# Values estimated by a neural network (not calculations)

Calculations on VSc$_{5}$Te$_{4}$ (R$\bar{3}$m) with ML-r²SCAN+rVV10 yield an abs(P(E$_{F}$)) of 0.4 %.
Calculations on Al$_{2}$Ga$_{2}$GeO$_{8}$ (C2/m) (evaluated at temperature T = 300 K) with ML-DFT-r2SCAN yield a median phonon scattering time for heat-carrying modes of 17.6 ps.
With ML-DFT-r2SCAN, we obtain for InNi$_{5}$Pt$_{2}$ (I4/mmm) an elastic modulus c$_{44}$ of 106.8 GPa.
Calculations on Ga$_{2}$Zn$_{2}$Hf$_{3}$ (C2/m) with ML-DFT-r2SCAN yield an ε″ (interband, 5 eV) of 11.4.